ML estimates (not first-principles results).

According to ML-HSE06 + spin-orbit coupling, the InAs/In$_{0.1875}$Al$_{0.6875}$Ga$_{0.125}$As$_{0.125}$Sb$_{0.875}$ interface, (001) orientation, at the in-plane lattice constant of GaSb (remark: this method failed a lab check) has a CBO (second layer relative to the first layer) of 1.40 eV.